ML estimates for possibly hypothetical materials (not simulated directly):

| crystal | symmetry | theory | interband part of Im ε(ω) at a photon energy of 2 eV |
|---|---|---|---|
| Y2TiRh5B2 | No. 127 | ML-DFT-r2SCAN | 17 |